Surrogate-model predictions

P4/nmm AgLaOS(001) deposited on P4$_2$/m PdS(001)
functional: ML-estimated r2SCAN+rVV10
work of separation W$_{sep}$: 1.5 J m⁻²

Pm$\bar{3}$m ScAl$_3$(100) deposited on Fm$\bar{3}$m TiC(100)
functional: ML-estimated r2SCAN+rVV10
work of separation W$_{sep}$: 2.4 J m⁻²

Pm$\bar{3}$m VIr$_3$(110) deposited on Cmc2$_1$ Ca$_3$Ti$_2$O$_7$(100)
functional: ML-estimated r2SCAN+rVV10
remark: this method failed a lab check: work of separation
work of separation W$_{sep}$: 1.7 J m⁻²

R-3m NaYS2(0001) on R-3m MgAl2Se4(0001)
functional: ML-estimated r2SCAN+rVV10
work of separation W$_{sep}$: 0.3 J m⁻²

P4/mmm FePd(101) deposited on F$\bar{4}$3m GaP(110)
functional: ML-estimated r2SCAN+rVV10
remark: this method failed a lab check: work of separation
work of separation W$_{sep}$: 2.1 J m⁻²

P6/mmm NbB2(10-11) on Cmce CoGe2(201)
functional: ML-estimated r2SCAN+rVV10
work of separation W$_{sep}$: 2.7 J m⁻²

Pnma SrCaSi(001) deposited on P6$_3$/mmc WS$_2$(0001)
functional: ML-estimated r2SCAN+rVV10
work of separation W$_{sep}$: 0.7 J m⁻²

Pm$\bar{3}$m HfRu(100) deposited on P$\bar{3}$m1 Ag$_2$BaS$_2$(0001)
functional: ML-estimated r2SCAN+rVV10
remark: this method failed a lab check: work of separation
work of separation W$_{sep}$: 2 J m⁻²

C2/m Pt$_3$Si(110) deposited on Im$\bar{3}$m Fe(100)
functional: ML-estimated r2SCAN+rVV10
work of separation W$_{sep}$: 4 J m⁻²

V(110)/orthorhombic perovskite-type CaSnO$_3$(001)
functional: ML-estimated r2SCAN+rVV10
remark: this method failed a lab check: a work of adhesion's change between two substrates
work of separation W$_{sep}$: 4.5 J m⁻²

Immm V$_3$B$_4$(001) deposited on F$\bar{4}$3m GaSb(100)
functional: ML-estimated r2SCAN+rVV10
remark: this method failed a lab check: work of separation
work of separation W$_{sep}$: 2.8 J m⁻²

P6$_3$/mmc Ti$_2$GaN(10$\bar{1}$0) deposited on P6$_3$/mmc Ti$_3$Al(10$\bar{1}$0)
functional: ML-estimated r2SCAN+rVV10
work of separation W$_{sep}$: 2.9 J m⁻²